Formula  Method  Remark  Static dielectric constant ε_0
amorphous Sr67Si17Zr16 oxide  ML-DFT-r2SCAN  a learned potential made the glass  13.3
amorphous (Al2O3)0.89(Sc2O3)0.11  ML-DFT-r2SCAN  a learned potential made the glass  9.5
amorphous (SiO2)0.742(La2O3)0.164(B2O3)0.094  ML-DFT-r2SCAN  a learned potential made the glass  8.5
amorphous La58Ti25Hf17 oxide  ML-DFT-r2SCAN  a learned potential made the glass  23.9
amorphous Sn89Pb8Sb3 oxide  ML-DFT-r2SCAN  a learned potential made the glass  15.3
amorphous (HfO2)0.531(TiO2)0.339(Y2O3)0.13  ML-DFT-r2SCAN  a learned potential made the glass  21.6
amorphous Ta50In30La20 oxide  ML-DFT-r2SCAN  a learned potential made the glass  19.3
amorphous (WO3)0.876(La2O3)0.124  ML-DFT-r2SCAN  a learned potential made the glass  11.5